zirconium monoarsenide/silicon(111) Schottky junction, with segregated Ca | ML-r2SCAN with HSE06 band edges (remark: this method failed a lab check) | electron barrier 0.31 eV
BL NbTe2 | ML-r2SCAN+rVV10 (remark: this method failed a lab check) | work of separation 0.452 J/m²
trimolybdenum silicide/gallium antimonide (110) Schottky junction | ML-r2SCAN with HSE06 band edges (remark: this method failed a lab check) | electron barrier 0.31 eV
CrVOI2 (P4_2/mmc), neutral vanadium vacancy (Vac_V), in the vanadium-rich limit | ML-r2SCAN+U | formation energy 1.54 eV